These calculated values have been blurred a little, so none is exact

| formula | space group | case | functional | remark | result |
|---|---|---|---|---|---|
| 2H-molybdenum disulfide | - | nitrogen substitutional on sulfur complexed with an oxygen substitutional on sulfur | approximate HSE | N_S–O_S(0) has its parts in two layers | pair binding energy (neutral pair from neutral constituents, energy released on pairing) 0 eV |
| monoclinic hafnium oxide | P21/c | carbon substitutional on oxygen complexed with an yttrium substitutional on hafnium | approximate HSE | - | (2+/3+) defect level below the bottom of the conduction band 3.41 eV |
| beta-silicon nitride | P63/m | carbon substitutional on silicon complexed with a hafnium substitutional on silicon | approximate HSE | - | pair binding energy (C_{Si}^{×} + Hf_{Si}^{×} -> (C_{Si}–Hf_{Si})^{×}, energy released on pairing) 1.23 eV |
| alpha-quartz silica | P3221 | germanium substitutional on silicon complexed with a magnesium substitutional on silicon | approximate HSE | the host may rearrange around Mg_Si(0) | pair binding energy (Ge_{Si}^{×} + Mg_{Si}^{×} -> (Ge_{Si}–Mg_{Si})^{×}, energy released on pairing) 0.39 eV |
| monoclinic HZO (HfZrO4) | Pc | carbon substitutional on oxygen complexed with a nitrogen substitutional on oxygen, ordered alloy | approximate HSE | a level of C_O–N_O may be missing | pair binding energy (C_{O}′′ + N_{O}′ -> (C_{O}–N_{O})′′′, energy released on pairing) -0.24 eV |
| bixbyite indium oxide | - | fluorine substitutional on oxygen complexed with a vacancy on the indium sublattice | approximate HSE | the host may rearrange around F_O–v_In(+2); v_In(+2) can rearrange into a lower defect; the host may rearrange around v_In(+2) | pair binding energy (Fermi level at the host's own trapped hole's level, energy released on pairing) 0.03 eV |
| wurtzite AlN | P63mc | Mg on Al's site next to a vacancy of Al | approximate HSE | Mg_Al–v_Al can rearrange into a lower defect; v_Al can rearrange into a lower defect | pair binding energy (Mg_{Al}′ + V_{Al}^{•} -> (Mg_{Al}–V_{Al})^{×}, energy released on pairing) 0.66 eV |
| 4H-silicon carbide | - | diffusion of interstitial oxygen, q = 0 | approximate HSE | - | migration barrier in the (0 0 1) plane 3.21 eV |
| diamond cubic Si | Fd-3m | Au on Si's site next to interstitial Cr | approximate HSE | - | pair binding energy (Au_{Si}^{×} + Cr_{i}^{•} -> (Au_{Si}–Cr_{i})^{•}, energy released on pairing) 1.25 eV |
| wurtzite zinc oxide | - | diffusion of interstitial tin, q = +4 | approximate HSE | r2SCAN's barrier changed by +0.32 eV from the smaller supercell to the larger, so it may not be converged in the cell's size; In r2SCAN another form that isn't compact lies up to 0.3 eV below the one that the barrier counts from | migration barrier in the (0 0 1) plane 1.87 eV |
| cubic yttrium oxide | Ia-3 | aluminum substitutional on yttrium complexed with a germanium substitutional on yttrium | approximate HSE | - | pair binding energy (Al_{Y}^{•} + Ge_{Y}^{•} -> (Al_{Y}–Ge_{Y})^{••}, energy released on pairing) 0.55 eV |
| Cu2O | Pn-3m | Co migration by the interstitial mechanism, cuprite, charge 0, unpaired electrons: 3 | approximate r²SCAN | The search reached its limit of time before it had tried every likely hop, so a lower path is likelier than usual; Not every hop of the path was converged in the final supercell | 3D migration barrier 0.42 eV |
| wurtzite gallium nitride | P63mc | boron substitutional on gallium complexed with a cadmium substitutional on gallium | approximate HSE | - | pair binding energy (EF at midgap, energy released on pairing) 0.41 eV |
| alpha-alumina | - | fluorine substitutional on oxygen complexed with a vacancy on the aluminum sublattice | approximate HSE | F_O–v_Al(+3) can rearrange into a lower defect; the host may rearrange around F_O–v_Al(+3); v_Al(+2) can rearrange into a lower defect; the host may rearrange around v_Al(+2); v_Al can rearrange into a lower defect | pair binding energy (F_{O}^{•} + V_{Al}^{••} -> (F_{O}–V_{Al})^{•••}, energy released on pairing) 0.37 eV |
| β-Ga2O3 | C2/m | F on O's site next to interstitial O | approximate HSE | F_O–O_i(-1) has rearranged away from the named sites | pair binding energy (F_{O}^{•} + O_{i}′′ -> (F_{O}–O_{i})′, energy released on pairing) 2.66 eV |
| cubic gallium arsenide | - | vacancy on the arsenic sublattice complexed with an interstitial hydrogen atom | approximate HSE | v_As–H_i(-2) can rearrange into a lower defect; v_As–H_i can rearrange into a lower defect | (2-/0) defect level above the top of the valence band 0.68 eV |
| SrTiO3 | I4/mcm | Sn migration by the interstitial mechanism, tetragonal, charge +4 | approximate r²SCAN | - | 3D migration barrier 2.39 eV |
| anatase TiO2 | I41/amd | Nb on Ti's site next to Y on Ti's site | approximate HSE | - | pair binding energy (neutral pair from neutral constituents, energy released on pairing) 2.11 eV |
| bulk 2H-tungsten diselenide | - | diffusion of interstitial carbon, q = 0 | approximate HSE | - | migration barrier in the (0 0 1) plane 1.67 eV |
| zinc-blende indium phosphide | F-43m | phosphorus-on-indium antisite complexed with a phosphorus-on-indium antisite | approximate HSE | - | pair binding energy (P_{In}^{•} + P_{In}^{•} -> (P_{In}–P_{In})^{••}, energy released on pairing) 1.07 eV |
| YOF | R-3m | Zr migration by the interstitial mechanism, rhombohedral, charge +4 | approximate r²SCAN | In r2SCAN the search met a form with two or more host atoms on other elements' sites, 3.4 eV under the path's top; The lowest form's or the saddle's largest moves, in the smaller cell and then in HSE06, add up to over 0.8 Å, so HSE06's value is less sure | migration barrier in the (0 0 1) plane 3.73 eV |
| monoclinic IGZO (InGaZnO4) | P2/m | gallium-on-zinc antisite complexed with a lithium substitutional on zinc, ordered alloy | approximate HSE | - | pair binding energy (EF at the CBM, energy released on pairing) 0.4 eV |
| hexagonal lanthanum oxide | - | fluorine substitutional on oxygen complexed with a zirconium substitutional on lanthanum | approximate HSE | - | pair binding energy (EF at midgap, energy released on pairing) 0.26 eV |
| sinoite (disilicon dinitride oxide) | - | boron substitutional on silicon complexed with a vacancy on the oxygen sublattice | approximate HSE | - | pair binding energy (EF at midgap, energy released on pairing) 0.74 eV |
| cubic gallium antimonide | - | beryllium substitutional on gallium complexed with a tellurium substitutional on antimony | approximate HSE | - | pair binding energy (EF at midgap, energy released on pairing) 0.46 eV |
| CaF2 | Fm-3m | O on F's site next to interstitial H | approximate HSE | - | pair binding energy (O_{F}′ + H_{i}^{•} -> (O_{F}–H_{i})^{×}, energy released on pairing) 2.74 eV |
| alpha-tin monoxide | - | gallium substitutional on tin complexed with a potassium substitutional on tin | approximate HSE | - | pair binding energy (neutral pair from neutral constituents, energy released on pairing) 0.77 eV |
| zinc-blende ZnTe | - | V_{Te}-mediated Se_{Te} diffusion, q = 0 | approximate r²SCAN | - | 3D migration barrier 2.15 eV |
| diamond-cubic germanium | - | substitutional sulfur atom complexed with an interstitial oxygen atom | approximate HSE | at or just beyond a band edge in HSE06 | (1-/0) defect level above the top of the valence band 1.31 eV |
| monoclinic zirconia | - | silicon substitutional on zirconium complexed with a vacancy on the zirconium sublattice | approximate HSE | the host may rearrange around Si_Zr–v_Zr(0); the host may rearrange around v_Zr(0); v_Zr can rearrange into a lower defect | pair binding energy (neutral pair from neutral constituents, energy released on pairing) 1.29 eV |
| zinc-blende gallium phosphide | - | magnesium substitutional on gallium complexed with a vacancy on the gallium sublattice | approximate HSE | Mg_Ga–v_Ga(0) can rearrange into a lower defect; Mg_Ga–v_Ga(-1) can rearrange into a lower defect; Mg_Ga–v_Ga can rearrange into a lower defect | (1-/0) defect level above the top of the valence band 0.85 eV |